Rough figures, taken from calculations and perturbed at random

{"formula": "quartz (SiO2)", "sg": "P3221", "case": "germanium substituting for silicon next to a V_Si vacancy", "xc": "approximate HSE06", "remark": "a lower state of Ge_Si–v_Si(+1) may be missing; Ge_Si–v_Si can rearrange into a lower defect", "equilibrium binding energy at the valence band's top [eV]": 1.84}
{"formula": "wurtzite AlN", "case": "substitutional Ti on the Al site next to substitutional S on the N site", "xc": "approximate HSE06", "thermodynamic charge transition level (+2/+1) from the valence band [eV]": 2.4}
{"formula": "HfZrO4", "sg": "Pc", "case": "C on O's site next to interstitial H, an ordered alloy", "xc": "approximate HSE06", "remark": "the host may rearrange around C_O–H_i(+7); C_O–H_i(+7) may not be converged", "transition level above valence band (+7/+5) [eV]": 2.06}
{"formula": "C", "sg": "Fd-3m", "case": "Ge_C-S_C pair", "xc": "approximate HSE06", "defect-pair binding energy for Ge_C(0) + S_C(-1) → Ge_C–S_C(-1) [eV]": 0}
{"formula": "zircon-type ZrSiO4", "case": "complex of the La-on-Zr substitution and La at a site normally held by Zr at nearest-neighbour separation", "xc": "approximate HSE06", "+2/0 charge-state transition energy above the VBM [eV]": 0}
{"formula": "MoS2", "sg": "P63/mmc", "case": "0 state of Pt interstitial, bulk 2H", "xc": "approximate r2SCAN", "remark": "r2SCAN's barrier changed by -0.10 eV from the smaller supercell to the larger, so it may not be converged in the cell's size", "migration enthalpy (within the (0 0 1) plane) [eV]": 1.26}
{"formula": "β-Ga2O3", "case": "Ga interstitial", "xc": "approximate HSE06", "(+3/+1) level measured from the valence band maximum [eV]": 3.61}
{"formula": "monoclinic HfO2", "case": "one F atom in an interstitial position as a nearest neighbour of the Ba_Hf substitutional defect", "xc": "approximate HSE06", "remark": "Ba_Hf–F_i can rearrange into a lower defect; F_i can rearrange into a lower defect", "reaction energy gain for Ba_Hf(-2) + F_i(-1) → Ba_Hf–F_i(-3) [eV]": 0.7}
{"formula": "crystalline InGaZnO4, with Ga and Zn ordered in rows", "case": "complex of a vacant Ga site and one H atom in an interstitial position at nearest-neighbour separation", "xc": "approximate HSE06", "remark": "the host may rearrange around v_Ga–H_i(+1); the host may rearrange around v_Ga(0); v_Ga can rearrange into a lower defect", "complex binding energy with E_F at the valence band's top [eV]": 1.12}
{"formula": "hafnon (HfSiO4)", "case": "vacancy on the O sublattice and an extra H atom between lattice sites side by side", "xc": "approximate HSE06", "-2/-3 level relative to the VBM [eV]": 6.62}
{"formula": "zinc-blende GaAs", "case": "indium on the gallium site beside arsenic substituting for gallium", "xc": "approximate HSE06", "binding energy for As_Ga(+1) + In_Ga(0) → As_Ga–In_Ga(+1) [eV]": -0.24}
{"formula": "AlAs", "sg": "F-43m", "case": "diffusing Ta interstitials carrying total charge 0, zinc-blende, unpaired electrons: 1", "xc": "approximate r2SCAN", "remark": "The search reached its limit of time before it had tried every likely hop, so a lower path is likelier than usual; If the spin changes on the way, to 3 unpaired electrons, the barrier in r2SCAN could be as low as 2.01 eV", "diffusion barrier (in all three dimensions) [eV]": 2.19}
{"formula": "germanium", "case": "interstitial O beside Ga replacing a Ge atom", "xc": "approximate HSE06", "remark": "at or just beyond a band edge in HSE06", "(+1/-1) level measured from the valence band maximum [eV]": -0.03}
{"formula": "La2O3", "case": "Li in interstitial configuration in charge state +1, hexagonal", "xc": "approximate r2SCAN", "remark": "The lowest form's or the saddle's largest moves, in the smaller cell and then in HSE06, add up to over 0.8 Å, so HSE06's value is less sure", "long-range migration barrier (within the (0 0 1) plane) [eV]": 0.51}
{"formula": "ZnS", "sg": "F-43m", "case": "N_S-V_S pair carrying total charge -1, zinc-blende", "xc": "approximate r2SCAN", "remark": "The lowest form's or the saddle's largest moves, in the smaller cell and then in HSE06, add up to over 0.8 Å, so HSE06's value is less sure", "migration enthalpy (in all three dimensions) [eV]": 3.3}
{"formula": "β-Si3N4", "case": "B at a Si site next to the N vacancy", "xc": "approximate HSE06", "neutral complex dissociation energy [eV]": 5.06}